According to ML-DFT (r2SCAN), tetragonal Nd4CuMn3P3O4Te (space group P4/nmm) (remark: 4f levels left out) has a predicted band gap volume deformation potential of 1.09 eV.

According to ML-r2SCAN+rVV10, triclinic K3GeSSe7 (space group P-1) has a predicted band gap volume deformation potential of 0.76 eV.

According to ML-DFT (r2SCAN), Ga2SeO6 (space group P42/mnm) has a predicted band gap volume deformation potential of -9.59 eV.

At the ML-r2SCAN+U level, trigonal Ge3MoO6 (space group P312) shows a predicted band gap volume deformation potential of 0.91 eV.

According to ML-DFT (r2SCAN), monoclinic calcium indium platinum oxide (CaIn2PtO6) (space group P2_1/c) has a predicted band gap volume deformation potential of -4.76 eV.

According to ML-r2SCAN+rVV10, orthorhombic Ca5GeSb2 (space group Pnma) has a predicted band gap volume deformation potential of 1.47 eV.

According to ML-r2SCAN+rVV10, Ba4Bi2Te (space group I-42d) has a predicted band gap volume deformation potential of 1.47 eV.

At the ML-r2SCAN+rVV10 level, Ba7VFe2Se24 (space group P-3m1) shows a predicted band gap volume deformation potential of 1.34 eV.

According to ML-r2SCAN+rVV10, rhombohedral WAs2Te2 (space group R3m) has a predicted band gap volume deformation potential of 1.95 eV.

According to ML-DFT (r2SCAN), hexagonal cesium lanthanum oxide (CsLaO2) (space group P6_3/mmc) has a predicted band gap volume deformation potential of 0.75 eV.

According to ML-DFT (r2SCAN), orthorhombic SrCuAsO4(OH) (space group P2_12_12_1) has a predicted band gap volume deformation potential of 1.50 eV.

According to ML-r2SCAN+U, triclinic barium molybdenum oxide (Ba2Mo3O8) (space group P-1) has a predicted band gap volume deformation potential of 0.99 eV.

At the ML-DFT (r2SCAN) level, Na2YSiS5 (space group R-3) shows a predicted band gap volume deformation potential of 0.91 eV.

According to ML-r2SCAN+rVV10, trigonal Cu2Pd(NF3)2(CN)6 (space group P-3m1) has a predicted band gap volume deformation potential of 0.15 eV.

According to ML-r2SCAN+U, NaLiNiGe2O6 (space group Cmce) has a predicted band gap volume deformation potential of -1.68 eV.

According to ML-r2SCAN+U, monoclinic NiSnW(PO4)3 (space group Cc) has a predicted band gap volume deformation potential of -0.69 eV.